# A fitted model's guesses

We ran ML-PBEsol on hexagonal HfSc16Zn12Cr3Ga32 [P6_3/mmc] and found that its bulk elastic modulus is 101 GPa.

When trigonal CaMgPt2Si2 [P-3m1] is calculated with ML-r²SCAN, the shear elastic modulus is 46.0 GPa.

When trigonal Sc3Ga2Bi3Te12 [P31m] is calculated with ML-r²SCAN+rVV10 (remark: without LO-TO splitting), the highest-frequency Γ mode without LO–TO splitting is 253 1/cm.

We ran ML-r²SCAN on InPd8 [I4/mmm] and found that its intraband plasma frequency is 5.46 eV.

We ran ML-HSE06 on a learned potential's paths on interstitial boron diffusion in monoclinic Sr5B2RuO10 [C2] (ion charge: 2, path: the easiest) and found that its E_mig is 1.02 eV.

We ran an ML model of a learned potential on glassy Al2O3–SiO2–TiO2 (30.7 mol% Al2O3, 54.9 mol% SiO2, 14.4 mol% TiO2) and found that its mass density is 2.58 g cm⁻³.

We ran ML-r²SCAN on monoclinic CaAs2RuO6 [C2] and found that its predicted energy gap is 0.97 eV.

We ran ML-r²SCAN, quasi-harmonic to first order on tetragonal MnFe [P4/nmm] and found that its average linear CTE at 300 K (r2SCAN) is 13.7 ppm/K.

When triclinic Y4InCo3Te8 [P-1] is calculated with ML-r²SCAN+rVV10, the formation energy is -0.95 eV/atom.

When FrDyHgTe3 [Cmcm] is calculated with ML-r²SCAN+rVV10, the mh* is 0.43 mₑ.

When tetragonal BaRh2Sb2 [P4/nmm] is calculated with ML-HSE06, the predicted energy gap is 0.00 eV.

We ran ML-r²SCAN on orthorhombic Mg3Pd5 [Pbam] and found that its formation energy is -0.62 eV/atom.